Estimates, from a fitted model

# ML-estimated Debye temperature [kelvin]; ML-estimated formation enthalpy [eV per atom]; ML-estimated incompressibility [GPa]; ML-estimated highest zone-centre phonon frequency [cm⁻¹]; ML-estimated volume per atom [Å³]
Co1 Hf2 (#140) = 211 -0.34 115 210 18.0
Bi2 Cu2 O4 Te2 Yb1 = 202 -1.35 62 480 18.1
Au0.1Pd0.9Te2 = 207 -0.29 63 190 24
Gd2Cr4Si5 = 459 -0.54 116 430 15.8
K2 O18 P4 Zn7 = 370 -2.32 55 1200 13.6
NdGa3 = 280 -0.60 70 220 21
Sr2Cu0.99Zn0.01Se3 = 229 -1.57 48.2 210 26
C1 Cs1 P1 S1 = 134 -0.39 13.4 1600 29
Nb5 Pd2 = 284 -0.18 204 250 17.0
Co1 Ga1 Yb1 = 246 -0.45 80 250 17.7
C1 Ge1 Zr2 = 471 -0.96 167 560 16.1
MgCu2As1.84Sb0.16 = 255 -0.28 76 270 16.9
Pm-3m AlNi3C = 339 -0.26 181 650 10.5
C1 Mo1 (#187) = 784 -0.21 357 620 10.2
Au1 Ce1 Cu1 (#189) = 180 -0.51 77 170 21
Cr3 Fe2 Te3 = 222 -0.18 49.8 290 18.8
Lu1 Rh1 Ru1 = 255 -0.55 177 260 16.9
NiSb3 = 239 -0.17 88 230 23
Mo1 P1 Si1 = 613 -0.56 197 490 14.2
Ag5 Ba2 Ce1 S6 (#12) = 210 -1.19 51 310 23
F-43m MgPdAs = 255 -0.63 97 260 17.6
Gd3Co5O12 = 487 -2.31 181 710 11.1
Ag2 Ge2 Nb1 = 264 -0.14 120 270 17.0
Mn6CaInN2 = 390 -0.44 114 580 13.4
Fe5 Ga3 Se12 = 220 -0.53 38.9 280 23
Cu3 Ga1 = 317 -0.13 129 240 12.4
Nb5Fe0.6Si2.4 = 444 -0.54 201 420 15.9
Gd1 Pd1 Sn4 = 219 -0.59 74 180 24
La2 Rh15 S15 = 344 -0.71 147 390 16.2
Ho1 Pb1 Pt2 = 199 -0.88 126 170 20
P213 Pt0.3Fe0.7Si = 493 -0.44 203 440 12.2
VGe1.3Si0.7 = 566 -0.25 148 380 14.2